orthorhombic Ba1 O14 P2 Po1 Zn5 [Pmna]
functional: ML-DFT-r2SCAN
hole mass: 5.4 m_e

monoclinic Li2 O3 Zr1 [C2/c]
functional: ML-DFT-r2SCAN
hole mass: 2.14 m_e